Estimates for ideal, clean interfaces

Within surrogate r2SCAN+rVV10, lead bromide (001) [Pnma] covered by yttrium monoselenide (100) [Fm-3m] (remark: this method failed a lab check: work of separation) is found to have a work of separation (WoS) of 0.6 J/m².
Al(111) on Bi2O3(010) (bismite structure) was studied in surrogate r2SCAN+rVV10 (remark: this method failed a lab check: a work of adhesion's change between two substrates), where its interfacial cleavage energy equals 1 J/m².
Within surrogate r2SCAN+rVV10, calcium magnesium nitride (10-11) [P-3m1] covered by titanium hydride (101) [I4/mmm] (remark: this method failed a lab check: work of separation) is found to have a work of separation (WoS) of 1 J/m².
iridium(111) [Fm-3m] covered by Nb2AlC(0001) [P63/mmc] was studied in surrogate r2SCAN+rVV10, where its work of separation (WoS) equals 6.3 J/m².
molybdenum trioxide (100) [Pnma] covered by Y2BiO2(103) [I4/mmm] was studied in surrogate r2SCAN+rVV10 (remark: this method failed a lab check: work of separation), where its work of separation (WoS) equals 1.3 J/m².
lanthanum vanadate (010) [P21/c] covered by vanadium monoboride (111) [Cmcm] was studied in surrogate r2SCAN+rVV10 (remark: this method failed a lab check: work of separation), where its work of separation (WoS) equals 1.2 J/m².
platinum(II) sulfide (100) [P42/mmc] covered by samarium oxysulfide (0001) [P-3m1] was studied in surrogate r2SCAN+rVV10, where its work of separation (WoS) equals 1.2 J/m².
Within surrogate r2SCAN+rVV10, potassium fluoride (100) [Fm-3m] covered by Cu3AsS4(010) [Pmn21] is found to have a work of separation (WoS) of 0.2 J/m².